Machine-learning estimates, not calculations

Q: What does surrogate r²SCAN+rVV10 give for Pd$_3$Sn (100) (Pm$\bar{3}$m) on Re (0001) (P6$_3$/mmc)?
A: The work of separation W$_{sep}$ is 4.3 J m-2.

Task: estimate the surrogate r²SCAN+rVV10 result for PtAl (111) (P2$_1$3) on VB (111) (Cmcm).
Answer: work of separation W$_{sep}$ 3.7 J m-2

Q: What does surrogate r²SCAN+rVV10 give for Fm-3m NbC(100) on P63/mmc Ti3SiC2(10-12)?
A: The work of separation W$_{sep}$ is 3 J m-2.

Task: estimate the surrogate r²SCAN+rVV10 result for CrB (010) (Cmcm) on WSi$_2$ (001) (I4/mmm).
Answer: work of separation W$_{sep}$ 4.8 J m-2

Task: estimate the surrogate r²SCAN+rVV10 result for SrNbO$_3$ (010) (Pnma) on BaNb$_2$O$_6$ (021) (C222$_1$) (remark: this method failed a lab check: work of separation).
Answer: work of separation W$_{sep}$ 1.4 J m-2

Task: estimate the surrogate r²SCAN+rVV10 result for TiAl$_3$ (101) (I4/mmm) on V$_3$Si (100) (Pm$\bar{3}$n).
Answer: work of separation W$_{sep}$ 3.9 J m-2

Task: estimate the surrogate r²SCAN+rVV10 result for SrPd$_5$ (0001) (P6/mmm) on WTe$_2$ (001) (Pmn2$_1$).
Answer: work of separation W$_{sep}$ 1.5 J m-2

Q: What does surrogate r²SCAN+rVV10 give for P63mc InN(11-20) on Pnnm RuP2(101)?
A: The work of separation W$_{sep}$ is 2.9 J m-2.

Q: What does surrogate r²SCAN+rVV10 give for PtO$_2$ (110) (Pnnm) on CdTe (100) (F$\bar{4}$3m)?
A: The work of separation W$_{sep}$ is 1.6 J m-2.

Task: estimate the surrogate r²SCAN+rVV10 result for Pm-3m HfRu(110) on P21/c Co2Al9(001).
Answer: work of separation W$_{sep}$ 4 J m-2

Task: estimate the surrogate r²SCAN+rVV10 result for I4/mcm Nb5Si3(100) on Fm-3m YN(100) (remark: this method failed a lab check: work of separation).
Answer: work of separation W$_{sep}$ 2.4 J m-2

Task: estimate the surrogate r²SCAN+rVV10 result for LiGa (111) (Fd$\bar{3}$m) on Fe (110) (Im$\bar{3}$m).
Answer: work of separation W$_{sep}$ 2.3 J m-2

Task: estimate the surrogate r²SCAN+rVV10 result for R-3 Pd20Te7(11-20) on R-3m YOF(0001) (remark: this method failed a lab check: work of separation).
Answer: work of separation W$_{sep}$ 0.4 J m-2

Q: What does surrogate r²SCAN+rVV10 give for Mo$_2$N (001) (I4$_1$/amd) on RuAl (111) (Pm$\bar{3}$m)?
A: The work of separation W$_{sep}$ is 4 J m-2.

Q: What does surrogate r²SCAN+rVV10 give for GaS (0001) (P6$_3$/mmc) on SrF$_2$ (111) (Fm$\bar{3}$m)?
A: The work of separation W$_{sep}$ is 0.2 J m-2.

Task: estimate the surrogate r²SCAN+rVV10 result for Ni$_3$C (01$\bar{1}$2) (R$\bar{3}$c) on Na$_2$PtO$_2$ (011) (Immm) (remark: this method failed a lab check: work of separation).
Answer: work of separation W$_{sep}$ 1.3 J m-2